# Properties predicted by machine learning for known or invented materials

## Al<sub>9</sub>Pd<sub>2</sub>Mg<sub>3</sub> in Immm, #71, (011)-oriented surface
ML-RPBE results
adsorption energy of HCOO by RPBE: -2.43 eV

## Cmc21 MoP2(010) on R-3m Sb2Te3(0001)
ML-r²SCAN+rVV10 with HSE06 band edges results
remark: this method failed a lab check
electron barrier: -0.10 eV